A fitted model's guesses (not simulated directly).

formula  symmetry  theory  work function [eV]
rhombohedral Y<sub>6</sub>C<sub>3</sub>Te<sub>2</sub>(01-15) slab  R-3m, rhombohedral  ML-DFT-r2SCAN  2.91